ML-DFT (r2SCAN) gives KRbLi$_2$SnS$_3$ (No. 44) a formation energy from the elements of -1.2 eV per atom.
ML-DFT (r2SCAN) predicts that the (0 0 1) facet of MnIr$_4$Na$_3$ (No. 47) has an E$_{ads}$(O) from r2SCAN of -0.2 eV.
ML-DFT (r2SCAN) predicts that amorphous La–Al–Ge–O (26.2 at.% La, 11.9 at.% Al, 1.6 at.% Ge and 60.3 at.% O) (remark: a learned potential made the glass) has a low-frequency dielectric constant of 20.
ML-r2SCAN+rVV10 predicts that Ti(0001) on IrO2(110) (rutile structure) (remark: this method failed a lab check) has a work of interfacial separation per unit area of 6.1 J m⁻².
ML-DFT (r2SCAN) gives Ba$_5$La$_5$Ga$_2$Cu$_4$ (No. 140) a plasma energy of 1.6 eV.
ML-r2SCAN+U predicts that MnSiO4 (Cmmm) (at 300 K) has a phonon thermal conductivity of the isotopically pure crystal of 60 W/m·K.
ML-r2SCAN+rVV10 gives amorphous Ti83Nb9Bi8 oxide (remark: a learned potential made the glass) a Young's modulus of elasticity of 113 GPa.
ML-r2SCAN+rVV10 with HSE06 band edges gives NbAu$_2$(11$\bar{2}$0) on top of MgO(100), fit 2 (remark: this method failed a lab check) an n-SBH of 3.2 eV.
ML-r2SCAN+rVV10 gives amorphous GaGeAsSe (atomic ratio Ga:Ge:As:Se = 8:16:22:54) (remark: a learned potential made the glass) a per-atom formation energy of -0.2 eV per atom.
ML-DFT (r2SCAN) predicts that scandium disilicate (No. 62) has an average linear thermal expansion coefficient at 300 K of 4 ×10⁻⁶ K⁻¹.
ML-r2SCAN+U predicts that RbAl$_2$BO$_8$ (No. 166) has a m$_h$ of 5 m0.
ML-r2SCAN+D3 predicts that amorphous As30Ga9Se61 (remark: a learned potential made the glass) has a ΔE$_{form}$ of -0.1 eV per atom.
ML-r2SCAN+rVV10 predicts that LiNaO (No. 129) has a m$_h$ of 2.4 m0.
ML-r2SCAN+rVV10 gives I41/amd ZrSiO4(100) on Pm-3m CsCl(110) (remark: this method failed a lab check) an interface separation energy of 0.6 J m⁻².
ML-DFT (r2SCAN) gives HoAl$_2$Zn$_6$Cu$_4$ (No. 10) a G of 62 GPa.
ML-DFT (r2SCAN) gives amorphous Al–W–O–N (40.3 at.% Al, 5.5 at.% W, 8.7 at.% O and 45.5 at.% N) (remark: a learned potential made the glass) a low-frequency dielectric constant of 12.
ML-DFT (r2SCAN) gives a neutral missing Sr atom (VSr) in SrPt (No. 63) (strontium-rich environment) an energy of formation of 3.8 eV.
ML-DFT (r2SCAN) predicts that the (1 1 1) facet of Sc$_5$RhAg$_4$ (No. 123) has an E$_{ads}$(O) from r2SCAN of -3.0 eV.
ML-PBE0 gives InFeO$_3$ (No. 160) a high-frequency dielectric constant of 4.7.
ML-r2SCAN+U predicts that a neutral missing O atom (VO) in Sc$_3$O$_5$ (No. 13) (oxygen-rich environment) has an energy of formation of 0.7 eV.
ML-DFT (r2SCAN) gives Ca as a dilute alloying solute in iridium (No. 229) a solution energy E$_{sol}$ (elemental solute reference) of 0.8 eV.
ML-r2SCAN+rVV10 gives SrTa4SiO13 (Cc) a formation energy from the elements of -3.2 eV per atom.
ML-DFT (r2SCAN) gives a dilute Ga solute in Nb (Im-3m) a solution energy E$_{sol}$ (elemental solute reference) of -0.8 eV.
ML-DFT (r2SCAN) gives Ni$_9$Ga$_2$Te (No. 123) a plasma energy of 2.1 eV.
ML-hybrid DFT (HSE06) predicts that an Al-for-Si substitution in monoclinic SrHfVSi₇N₁₂ (Pc) (remark: further charges may be stable) has a (0/−) CTL above the VBM of 0.7 eV.
ML-r2SCAN+rVV10 gives an In(101)/TiSi$_2$(111) (C49 type) stack (remark: this method failed a lab check) a work of interfacial separation per unit area of 1.3 J m⁻².
ML-r2SCAN with HSE06 band edges gives Ga$_2$AsP(001) with a PtIn$_2$ overlayer (remark: this method failed a lab check) an n-SBH of 1.3 eV.
ML-r2SCAN+rVV10 predicts that CuC2N4H3 (P21/c) has a formation energy from the elements of 0.1 eV per atom.
ML-DFT (r2SCAN) predicts that MnHf$_2$TaN$_5$ (No. 166) has a compression modulus of 215 GPa.
ML-PBEsol+U predicts that CuBe$_5$O$_6$ (No. 131) (remark: without LO-TO splitting) has an ω$_{max}$(Γ) of 938 cm^-1.
ML-DFT (r2SCAN) gives the (20-21) surface of LaGaPt (P-62m) a specific surface energy of 1.1 J m⁻².
ML-r2SCAN+rVV10 gives CsY$_6$SbP$_{12}$O$_{42}$ (No. 148) a m$_h$ of 25 m0.